Estimated by a model fitted to DFT

Q: What does ML-HSE06 give for a nearest-neighbor pair of a W atom occupying a Hf site and a Si atom occupying a Hf site in o-HfO2 (space group Pca21) (remark: shallow levels aren't counted)?
A: The energy of the +4/+3 transition above the valence band top is 0.17 eV.

Task: estimate the ML-predicted HSE06 result for indium on the titanium site next to substitutional lanthanum on the titanium sublattice in rutile (TiO2) (remark: shallow levels aren't counted).
Answer: transition level for +1/0 relative to the VBM 0.33 eV

Task: estimate the estimated DFT-HSE06 result for a complex of Si substituting for B and a vanadium interstitial in zinc-blende boron nitride (remark: shallow levels aren't counted).
Answer: (3+/2+) thermodynamic transition level above the valence band edge 2.07 eV

Q: What does ML-estimated HSE06 give for the V_Al defect paired with an empty Al lattice site at nearest-neighbour distance in α-Al2O3 (remark: shallow levels aren't counted)?
A: The transition level above valence band (-3/-4) is 2.39 eV.

Q: What does ML-estimated HSE06 give for the nearest-neighbour configuration of N at a site normally held by O and W on the Ge sublattice in alpha-quartz GeO2 (remark: shallow levels aren't counted)?
A: The transition level above valence band (+2/+1) is 0.86 eV.

Task: estimate the ML-estimated HSE06 result for the vanadium interstitial complexed with the vacancy in diamond cubic silicon (space group #227) (remark: shallow levels aren't counted).
Answer: donor level (+1/0) above E_v 0.35 eV

Q: What does ML-HSE06 give for P on O's site next to a vacancy of O in m-ZrO2 (remark: shallow levels aren't counted)?
A: The thermodynamic -1/-2 level above the valence band is 5.16 eV.

Q: What does estimated HSE06 give for a complex of gallium in place of one silicon atom and a hydrogen interstitial in Si2N2O (space group Cmc21) (remark: shallow levels aren't counted)?
A: The transition level above valence band (0/-2) is 4.77 eV.

Task: estimate the estimated HSE06 result for Ag on Ga's site next to Ti on Ga's site in β-Ga2O3 (remark: shallow levels aren't counted).
Answer: ε(+2/+1) − E_V 0.27 eV

Task: estimate the ML-estimated HSE06 result for a complex of substitutional Sb on the Cu site and a single Zr atom replacing Cu at nearest-neighbour separation in Cu2O (space group Pn-3m) (remark: shallow levels aren't counted).
Answer: transition level above valence band (+2/+1) 0.61 eV

Q: What does ML-estimated HSE06 give for As on N's site next to Fe on Al's site in wurtzite AlN (remark: shallow levels aren't counted)?
A: The transition level for +2/+1 relative to the VBM is 0.68 eV.

Task: estimate the ML-predicted HSE06 result for a complex of Li at a Ga site and a vacant Ga site in hexagonal GaN (remark: shallow levels aren't counted).
Answer: (-1/-2) level measured from the valence band maximum 1.89 eV

Q: What does ML-predicted HSE06 give for Mo substituting for In beside an As_P substitution in cubic InP (space group F-43m) (remark: shallow levels aren't counted)?
A: The 0/-1 ionization level above the VBM is 1.33 eV.

Q: What does ML-estimated HSE06 give for substitutional N on the As site and the Nb-on-In substitution side by side in CuAu-I ordered InGaAs2 (space group P-4m2) (an ordered alloy) (remark: shallow levels aren't counted)?
A: The +2/0 level relative to the VBM is 0.09 eV.

Q: What does ML-estimated HSE06 give for the nearest-neighbour pair of the Ti-on-Ge substitution and the Cl_Ge substitutional defect in diamond-cubic Ge (remark: shallow levels aren't counted)?
A: The location of ε(0/-1) above the valence band edge is 0.69 eV.

Task: estimate the ML-estimated HSE06 result for Mg on Sn's site next to Ta on Sn's site in tetragonal rutile SnO2 (remark: shallow levels aren't counted).
Answer: energy of the 0/-1 transition above the valence band top 0.84 eV

Task: estimate the ML-HSE06 result for substitutional titanium on the silicon sublattice next to interstitial carbon in 4H-SiC (remark: shallow levels aren't counted).
Answer: transition level above valence band (+2/+1) 0.94 eV

Q: What does estimated HSE06 give for the P-on-Sc substitution adjacent to interstitial Cu in cubic Sc2O3 (remark: shallow levels aren't counted)?
A: The transition level for -1/-3 relative to the VBM is 4.99 eV.

Q: What does ML-HSE06 give for Si on O's site next to interstitial Be in cubic Y2O3 (space group Ia-3) (remark: shallow levels aren't counted)?
A: The ε(0/-2) above the valence band maximum is 5.16 eV.

Q: What does ML-HSE06 give for carbon in place of one oxygen atom next to rhenium substituting for cerium in ceria (CeO2) (space group Fm-3m) (remark: shallow levels aren't counted)?
A: The 0/-1 thermodynamic level (from VBM) is 3.02 eV.

Q: What does ML-HSE06 give for As on the F sublattice adjacent to substitutional W on the Ca site in CaF2 (space group Fm-3m) (remark: shallow levels aren't counted)?
A: The +4/+2 charge-state transition energy above the VBM is 2.51 eV.

Task: estimate the ML-predicted HSE06 result for a nearest-neighbor pair of germanium substituting for tungsten and a Br_S substitution in bulk 2H-WS2 (remark: shallow levels aren't counted).
Answer: 0/-1 level, VBM-referenced 0.16 eV

Q: What does surrogate HSE06 give for a complex of Sn substituting for Si and a vacancy on the N site in β-Si3N4 (remark: shallow levels aren't counted)?
A: The (+3/+1) level measured from the valence band maximum is 0.14 eV.

Q: What does ML-HSE06 give for a Li_i interstitial beside a Li_i interstitial in α-quartz SiO2 (remark: shallow levels aren't counted)?
A: The thermodynamic +2/0 level above the valence band is 4.97 eV.